Within ML-r²SCAN with HSE06 band edges, Fe on Tb's site in TbBi2O4Br (P4/mmm) (in the growth that favours it most) (remark: further charges may be stable) is found to have a formation energy for EF in the middle of the band gap of 1.57 eV.

Within an ML model of the study of a defect (r²SCAN, against HSE06's band edges), Na at an interstitial site (Na(i)) in C2H8NO5P (P2_1/c, #14) (remark: further charges may be stable) is found to have a defect formation energy at mid-gap under the most favorable growth conditions of 1.62 eV.

A Ge vacancy (VGe) in BaSr3Ge4O12 (Pnma, #62) (in the growth that favours it most) was studied in ML-r²SCAN with HSE06 band edges (remark: further charges may be stable), where its formation energy for EF in the middle of the band gap equals 4.51 eV.

Nd on the Ca site (NdCa) in Ca3BN3 (P4/mmm, #123) (in the growth that favours it most) was studied in ML-r²SCAN with HSE06 band edges (remark: further charges may be stable), where its formation energy for EF in the middle of the band gap equals -0.26 eV.

Within ML-r²SCAN+rVV10 with HSE06 band edges, H at an interstitial site (H(i)) in CuGaTe2 (copper gallium telluride) (I-42d, #122) (in the growth that favours it most) (remark: further charges may be stable) is found to have a formation energy for EF in the middle of the band gap of 1.89 eV.

Be at an interstitial site (Be(i)) in Li4Ta2NbFeO8 (Pm, #6) was studied in an ML model of the study of a defect (r²SCAN+rVV10, against HSE06's band edges) (remark: further charges may be stable), where its defect formation energy at mid-gap under the most favorable growth conditions equals 3.35 eV.

Mn on Al's site in RuAl2 (Fddd) (in the growth that favours it most) was studied in ML-r²SCAN with HSE06 band edges (remark: further charges may be stable), where its formation energy for EF in the middle of the band gap equals 0.63 eV.

Within ML-r²SCAN with HSE06 band edges, In on the Al site (InAl) in ordered In0.25Al0.75N (P-43m, #215) (in the growth that favours it most) (remark: further charges may be stable) is found to have a formation energy for EF in the middle of the band gap of 0.59 eV.

Li on Hg's site in Cu2HgSiS4 (Pmn21) (in the growth that favours it most) was studied in ML-r²SCAN with HSE06 band edges (remark: further charges may be stable), where its formation energy for EF in the middle of the band gap equals -0.03 eV.

Ce on Ge's site in MgGeTe2 (R-3m) (in the growth that favours it most) was studied in ML-r²SCAN+rVV10 with HSE06 band edges (remark: further charges may be stable), where its formation energy for EF in the middle of the band gap equals 0.55 eV.

Cl at an interstitial site (Cl(i)) in PdSc2O4 (palladium scandium oxide) (Cmce, #64) was studied in an ML model of the study of a defect (r²SCAN, against HSE06's band edges, with one trapped carrier's self-interaction removed) (remark: further charges may be stable), where its defect formation energy at mid-gap under the most favorable growth conditions equals 4.06 eV.

An O vacancy (VO) in benitoite-type BaSnSi3O9 (in the growth that favours it most) was studied in ML-r²SCAN with HSE06 band edges (remark: further charges may be stable), where its formation energy for EF in the middle of the band gap equals 2.39 eV.

Within ML-r²SCAN+rVV10 with HSE06 band edges, H on C's site in C2H4O2N2 (P21/c) (in the growth that favours it most) (remark: further charges may be stable) is found to have a formation energy for EF in the middle of the band gap of 1.74 eV.

A native Sn interstitial (Sn(i)) in PbTi2SnO6 (lead titanium tin oxide) (R3m, #160) (in the growth that favours it most) was studied in ML-r²SCAN with HSE06 band edges (remark: further charges may be stable), where its formation energy for EF in the middle of the band gap equals 3.57 eV.

Rh on the Si site (RhSi) in ordered Ge0.5Si2.5As2 (C2/m, #12) was studied in an ML model of the study of a defect (r²SCAN+rVV10, against HSE06's band edges) (remark: further charges may be stable), where its defect formation energy at mid-gap under the most favorable growth conditions equals 2.41 eV.

Within ML-r²SCAN with HSE06 band edges, a Co vacancy (VCo) in CoP2 (cobalt phosphide) (I2_12_12_1, #24) (in the growth that favours it most) (remark: further charges may be stable) is found to have a formation energy for EF in the middle of the band gap of 3.41 eV.

Interstitial Cl in BiSbTe3 (R3m) was studied in an ML model of the study of a defect (r²SCAN+rVV10, against HSE06's band edges) (remark: further charges may be stable), where its defect formation energy at mid-gap under the most favorable growth conditions equals 1.56 eV.

Within ML-r²SCAN with HSE06 band edges, Ni on the Bi site (NiBi) in intermetallic Zr2Pt2GaBi (I-42d, #122) (in the growth that favours it most) (remark: further charges may be stable) is found to have a formation energy for EF in the middle of the band gap of 2.91 eV.

Dy on the Hf site (DyHf) in GeHf3O8 (P1, #1) was studied in an ML model of the study of a defect (r²SCAN, against HSE06's band edges) (remark: further charges may be stable), where its defect formation energy at mid-gap under the most favorable growth conditions equals -0.09 eV.

Within ML-r²SCAN with HSE06 band edges, O on the S site (OS) in Sr2P2S6 (P2_1/c, #14) (in the growth that favours it most) (remark: further charges may be stable) is found to have a formation energy for EF in the middle of the band gap of 0.47 eV.

Within ML-r²SCAN with HSE06 band edges, O on the Sb site (OSb) in Na3SbO (Cmc2_1, #36) (in the growth that favours it most) (remark: further charges may be stable) is found to have a formation energy for EF in the middle of the band gap of 1.90 eV.

Sc on the Ge site (ScGe) in Ti3GeO8 (C222, #21) was studied in an ML model of the study of a defect (r²SCAN, against HSE06's band edges) (remark: further charges may be stable), where its defect formation energy at mid-gap under the most favorable growth conditions equals 0.78 eV.

As on the S site (AsS) in Si15CS32 (I-4, #82) was studied in an ML model of the study of a defect (r²SCAN, against HSE06's band edges) (remark: further charges may be stable), where its defect formation energy at mid-gap under the most favorable growth conditions equals 1.81 eV.

H at an interstitial site (H(i)) in orthorhombic MgSnN2 (in the growth that favours it most) was studied in ML-r²SCAN with HSE06 band edges (remark: further charges may be stable), where its formation energy for EF in the middle of the band gap equals 0.44 eV.